Machine-learning estimates, not calculations

At the ML-HSE06 level, Mn_i [+1] in bixbyite Sc2O3 shows a rate-limiting migration barrier of 1 eV.
At the estimated HSE06 level, interstitial Fe with charge +1 in LiTaO3 (rhombohedral) shows a migration barrier of 1.32 eV.
At the ML-r2SCAN level, interstitial Mn carrying total charge +4 in Ga2O3 (C2/m) (β-phase) shows a diffusion barrier of 1.3 eV.
At the surrogate r2SCAN level, Mo_Au bound to a nearest-neighbour Au vacancy in Au (fcc) shows a migration enthalpy of 1.09 eV.
At the ML-estimated r2SCAN level, Ge on interstitial sites [+1] in CdTe (F-43m) (zinc-blende) shows a hopping barrier for long-range diffusion of 0.62 eV.
At the estimated r2SCAN level, vacancy-mediated P_Ni (V_Ni partner) in NiSi (orthorhombic) shows a migration barrier of 2.08 eV.
At the ML-r2SCAN level, the interstitial Mo atom carrying total charge +3 in HfSiO4 (I41/amd) (zircon-type) shows a migration barrier of 1 eV.
According to ML-r2SCAN, interstitial Pt in charge state 0 in ZnTe (F-43m) (zinc-blende) has a migration barrier of 0.58 eV.